Surrogate-model predictions

β-Si3N4 (space group P63/m), Sn on Si's site next to Sn on Si's site by ML-predicted DFT-HSE06 (remark: shallow levels aren't counted) -> ε(4−/2−) − E_v 4.98 eV
orthorhombic HfO2 (space group #29), vacancy-potassium pair (V(Hf)–K(Hf)) by estimated DFT-HSE06 (remark: shallow levels aren't counted) -> ε(7−/5−) − E_v 2.81 eV
alpha-quartz SiO2 (space group P3221), As on Si's site next to Li on Si's site by ML-predicted DFT-HSE06 (remark: shallow levels aren't counted) -> ε(4−/2−) − E_v 6.85 eV
rutile GeO2 (space group #136), gallium-carbon pair (Ga(Ge)–C(Ge)) by ML-DFT-HSE06 (remark: shallow levels aren't counted) -> ε(−/0) − E_v 0.77 eV
sapphire (Al2O3), tungsten-titanium pair (W(Al)–Ti(Al)) by ML-predicted DFT-HSE06 (remark: shallow levels aren't counted) -> ε(0/+) − E_v 5.01 eV
4H-SiC (space group P63mc), F on C's site next to interstitial Ni by ML-predicted DFT-HSE06 (remark: shallow levels aren't counted) -> ε(0/+) − E_v 2.26 eV
tetragonal HfSiO4 (space group #141), phosphorus-magnesium pair (P(Si)–Mg(Hf)) by ML-estimated DFT-HSE06 (remark: shallow levels aren't counted) -> ε(3−/−) − E_v 6.28 eV
monoclinic Ga2O3, yttrium-carbon pair (Y(Ga)–C(O)) by surrogate DFT-HSE06 (remark: shallow levels aren't counted) -> ε(3+/4+) − E_v 2 eV
α-Ge, silicon-oxygen pair (Si(Ge)–O(Ge)) by ML-predicted DFT-HSE06 (remark: shallow levels aren't counted) -> ε(2−/−) − E_v 0.71 eV
diamond (C), nitrogen-sulfur pair (N(i)–S(C)) by ML-predicted DFT-HSE06 (remark: shallow levels aren't counted) -> ε(0/+) − E_v 3.53 eV
HfZrO4 (space group Pc), Cu on Zr's site next to Sc on Zr's site, an ordered alloy by ML-predicted DFT-HSE06 (remark: shallow levels aren't counted) -> ε(−/0) − E_v 1.02 eV
ceria (CeO₂) (space group Fm3̄m), complex formed by a substitutional Ge impurity at the Ce site and O on the Ce site by estimated DFT-HSE06 (remark: shallow levels aren't counted) -> ε(2−/0) − E_v 2.58 eV
cubic Cu2O (space group #224), silicon-calcium pair (Si(O)–Ca(Cu)) by ML-predicted DFT-HSE06 (remark: shallow levels aren't counted) -> ε(+/2+) − E_v 0.11 eV
sinoite (Si2N2O), chromium-vacancy pair (Cr(i)–V(O)) by estimated DFT-HSE06 (remark: shallow levels aren't counted) -> ε(0/+) − E_v 3.12 eV
wurtzite AlN, manganese-germanium pair (Mn(Al)–Ge(Al)) by ML-estimated DFT-HSE06 (remark: shallow levels aren't counted) -> ε(2+/3+) − E_v 0.08 eV
c-In2O3, fluorine-beryllium pair (F(O)–Be(In)) by ML-estimated DFT-HSE06 (remark: shallow levels aren't counted) -> ε(0/+) − E_v 0.75 eV
ZB InP, vacancy-lanthanum pair (V(P)–La(In)) by estimated DFT-HSE06 (remark: shallow levels aren't counted) -> ε(−/+) − E_v 1.08 eV
hexagonal La2O3, oxygen-phosphorus pair (O(i)–P(O)) by ML-estimated DFT-HSE06 (remark: shallow levels aren't counted) -> ε(3+/5+) − E_v 1.81 eV
rhombohedral perovskite AlLaO3, zirconium-nitrogen pair (Zr(La)–N(O)) by ML-DFT-HSE06 (remark: shallow levels aren't counted) -> ε(0/+) − E_v 1.69 eV
monoclinic ZrO2 (space group #14), nitrogen-lithium pair (N(i)–Li(Zr)) by ML-estimated DFT-HSE06 (remark: shallow levels aren't counted) -> ε(5−/4−) − E_v 4.41 eV
cubic Y2O3 (space group Ia-3), F on O's site next to Ni on Y's site by surrogate DFT-HSE06 (remark: shallow levels aren't counted) -> ε(3−/2−) − E_v 5.57 eV
alpha-CaF2, sulfur-oxygen pair (S(F)–O(F)) by ML-predicted DFT-HSE06 (remark: shallow levels aren't counted) -> ε(0/+) − E_v 3.89 eV
zinc-blende SiGe (space group F-43m), Ge on Si's site next to Pd on Si's site, an ordered alloy by surrogate DFT-HSE06 (remark: shallow levels aren't counted) -> ε(0/+) − E_v 0.1 eV
α-GaN, nitrogen-vacancy pair (N(i)–V(Ga)) by surrogate DFT-HSE06 (remark: shallow levels aren't counted) -> ε(2−/−) − E_v 2.63 eV